Estimated by a model fitted to DFT

Formula; Case; Method; Result
m-HfO2; molybdenum-magnesium pair (Mo_Hf–Mg_Hf); ML-predicted HSE06; complex binding energy (energy released on pairing) for Mg_Hf^2- + Mo_Hf^- ⇌ (Mg_Hf–Mo_Hf)^3- -0.35 eV
diamond cubic Si; nitrogen-scandium pair (N_i–Sc_Si); surrogate HSE06; complex binding energy (energy released on pairing) for Fermi energy at mid-gap 1.33 eV